Approximate values: calculated results with some random noise added.

Our approximate r²SCAN (VASP, on a learned potential's structure, cutoff ev: 450, mesh ang: 32) estimate of the per-defect segregation energy for the second structural variant of the Σ9(114) boundary in copper with sulfur occupying interstice 2 is about -0.05 eV.
Turning to a Σ5(310) GB in W with Si substituted at the compressed site, the approximate r2SCAN meta-GGA per-defect segregation energy amounts to about -0.26 eV.
In this work, the per-defect segregation energy for a Σ17(530) copper grain boundary with one carbon atom in interstice 2 and another replacing the host atom at the spacious site at the approximate r2SCAN meta-GGA level is about -1.4 eV.
Evaluating the per-defect segregation energy for a Σ9(221) grain boundary in Rh with H in hole 1 and S in hole 3 and H for its roomy atom and P for its tight atom with approximate r2SCAN meta-GGA gives about -0.8 eV.
Entry for a Σ13(510) grain boundary in Cu with C in hole 2: approximate r²SCAN (VASP, on a learned potential's structure, cutoff ev: 450, mesh ang: 32) per-defect segregation energy = -0.76 eV.
